Surrogate-model predictions

* bcc molybdenum in #229, migration of the Sb$_{Mo}$–V$_{Mo}$ pair: ML-predicted r2SCAN migration barrier 1.74 eV
* 4H-silicon carbide, O$_{Si}$-N$_{C}$ pair: ML-estimated HSE06 (remark: shallow levels aren't counted) transition level below conduction band (0/-1) 0.85 eV
* zinc-blende gallium antimonide in #216, Y$_{Ga}$-W$_{Ga}$ pair: estimated HSE06 binding energy (positive if they attract) (Fermi level at the valence band's top) 0.09 eV
* α-quartz silica, C$_{i}$-V$_{Si}$ pair: estimated HSE06 binding energy (positive if they attract) (Fermi level at the conduction band's bottom) -1.68 eV
* monoclinic HfO2 in P21/c, As on Hf's site next to interstitial C: ML-predicted HSE06 binding energy (positive if they attract) (As_Hf(-1) + C_i(0) → As_Hf–C_i(-1)) 1.99 eV
* fluorite-type calcium fluoride in #225, interstitial Ga diffusion, charge state +3: ML-r2SCAN migration barrier 2.07 eV
* fcc copper in #225, migration of the Lu$_{Cu}$–V$_{Cu}$ pair: ML-predicted r2SCAN migration barrier 0.95 eV
* ZrN in Fm-3m, Ru migration by the vacancy mechanism, rock-salt, on Zr's site, paired with a vacancy of Zr: surrogate r2SCAN migration barrier 3.72 eV